Neural-network predictions for real and hypothetical materials:

ML-r²SCAN run on largely disordered IrZn on amorphous HfO2 (remark: a learned potential made the glass) finished: W_sep (unrelaxed) = 1.8 J m⁻²
ML-r²SCAN+rVV10 run on amorphous Si0.63Al0.2Hf0.17Ox (remark: a learned potential made the glass) finished: formation energy relative to the pure elements = -3.1 eV per atom
ML-r²SCAN on a learned potential's paths run on Sc3GdO6 (space group #11), Gd vacancy diffusion, ion charge: 2, path: the easiest finished: migration energy barrier = 2.8 eV
ML-HSE run on ScMnSrO6 (space group #71) finished: high-frequency dielectric constant = 5.7